These calculated values have been blurred a little, so none is exact.

Here the E(d = 4.36 Å) − E(nearest pair) for q = -3 (lowest found) for the C_O–Y_Hf complex in monoclinic HfO2 (#14) is given by approximate DFT (r2SCAN) as -0.52 eV.
Using approximate hybrid DFT (HSE06), we find that the Eb for Fermi level at the host's own trapped hole's level (> 0 is attractive) for the F_O–Mg_Ti complex in rutile (TiO2) (remark: sensitive to the host's soft mode; the host may rearrange around F_O–Mg_Ti(+1)) is about 0.10 eV.
[approximate DFT (r2SCAN)] The ΔE_seg per defect for a Σ5(310) grain boundary in Cu with O in hole 1 and O in hole 2 and O in hole 3 is about -1.2 eV.
Going by approximate hybrid DFT (HSE06), the highest transition state energy for dopant hopping for vacancy-assisted diffusion of substitutional arsenic on nitrogen sites in hexagonal Al1 N1 (#186, wurtzite, q = +1) should be about 3.4 eV.
In the case of a Σ5(210) grain boundary in Rh with P at interstitial site 1 and Si at interstitial site 2, the ΔE_seg per defect from approximate r²SCAN (Ansatz, on a learned potential's structure, coarse mesh) is about -1.50 eV.
Result for a film of WB on GaSb(100) (remark: this method failed its lab check), approximate r²SCAN with HSE06 band edges level, ΦBp: about 0.17 eV.
